ML estimates for known or invented materials (not calculations)

* La-Au-Ba compound La4AuBa12 in Im-3m: ML-r²SCAN reflectance at 450 nm 56.4 %
* ErCo3Ga2 in P6/mmm: ML-r²SCAN (remark: 4f moments left out) absolute spin polarisation at the Fermi level 1.7 %
* RaCrO4 in I4122: ML-r²SCAN+U and HSE06 maximum e31,f 0.074 C/m2
* MgGa2GeS6 in P1, at 300 K: ML-r²SCAN median relaxation time τ of the heat carriers 24.0 ps
* Ba-Au compound Ba2Au in P21: ML-r²SCAN average imaginary part of the interband relative permittivity (800–2500 nm) 29.8
* titanium rhenium aluminum carbide Ti2Re2AlC3 in P63/mmc: ML-r²SCAN largest local moment 0.131 μB
* Ru2IrGa4 in I4/mmm: ML-r²SCAN elastic constant C33 314 GPa
* Ba2Cu9Ni2Ir2 in P-1: ML-r²SCAN DOS at the Fermi level 0.486 per eV per atom